Estimates, from a fitted model

# ML-estimated thermal conductivity [W/(m K)]; ML-estimated Young's modulus [GPa]; ML-estimated formation enthalpy [eV/atom]; ML-estimated bulk modulus [gigapascals]
Cs₉V₃RuSe₁₄, 0.55 19 -1.11 16
Ho6Br7, 1.39 47 -1.64 33
BaZn₂N₂, 3.63 130 -0.46 90
Cd0.8Mg1.2Si, 4.78 100 -0.14 58
Li6Lu3ZrAu3F28, 1.34 59 -3.01 50
CeAl₅IO₁₁, 3.53 190 -3.12 130
MgSnO3, 11.5 230 -2.44 160
HO₄SBr₃, 1.20 14 -0.64 10
Rb₂Sr₃(P₂O₇)₂, 1.32 64 -2.96 49
TbFeSeO₆, 4.14 150 -2.02 130
PrH₃, 4.58 110 -0.60 75
Cl₂GeOPt, 2.31 29 -1.02 20
ordered ZrSn₀.₅Si₀.₅, 22.8 170 -0.85 120
Ba₃La₂F₁₂, 2.29 77 -4.29 65
NiSi₃, 29.1 170 -0.21 130
TbZn5, 29.8 130 -0.36 80
Cr0.47Nb0.53C, 21.1 430 -0.38 290
VAlO₄, 4.45 180 -2.80 120
KRuBr₄, 0.92 15 -0.96 13
BaGeTe₃, 0.58 28 -0.89 24
TaAlSe₄, 1.96 50 -0.92 32
BaMg₂N₂ [P-3m1, #164], 4.77 150 -0.85 80
Na₀.₅₉K₀.₄₁F [Fm-3m, #225], 5.7 57 -2.97 40
CdSnPAs, 4.52 69 -0.17 60